Machine-learning estimates for materials that may not exist:

Calculations on Sr2FeAl3 in R-3m with ML-r2SCAN meta-GGA yield a d ln μ/d ln V of the magnetic moment μ of 0.50. With ML-r2SCAN meta-GGA, we obtain for Nd5Mn2Nb4SnB9 in Pmc21 (remark: 4f moments left out) a d ln μ/d ln V of the magnetic moment μ of 1.44. Calculations on Bi2CoPd4Sb3 in P-4m2, #115 with ML-r2SCAN meta-GGA yield a d ln μ/d ln V of the magnetic moment μ of 0.66. Calculations on LuCr6Ge6 in P6/mmm, #191 with ML-r2SCAN meta-GGA yield a d ln μ/d ln V of the magnetic moment μ of 3.51. With ML-r2SCAN meta-GGA, we obtain for MnNbCo7Pd in Fm-3m, #225 a d ln μ/d ln V of the magnetic moment μ of 0.76. With ML-r2SCAN+U, we obtain for FeAlV2O8 in P-1 a d ln μ/d ln V of the magnetic moment μ of 0.05. Calculations on V4Rh5Ag in P4/mmm with ML-r2SCAN meta-GGA yield a d ln μ/d ln V of the magnetic moment μ of 4.22. Calculations on ordered FeGa0.5In0.5 in P21/c, #14 with ML-r2SCAN meta-GGA yield a d ln μ/d ln V of the magnetic moment μ of 0.73. Calculations on Ba3Fe2SO9 in P-3c1 with ML-r2SCAN+U yield a d ln μ/d ln V of the magnetic moment μ of 0.10. With ML-r2SCAN+U, we obtain for NbVO4 in C2221, #20 a d ln μ/d ln V of the magnetic moment μ of 0.24. Calculations on MnNi5 in P-62m, #189 with ML-r2SCAN meta-GGA yield a d ln μ/d ln V of the magnetic moment μ of 0.57. With ML-r2SCAN+U, we obtain for Na3CrF6 in Fm-3m, #225 a d ln μ/d ln V of the magnetic moment μ of -0.01.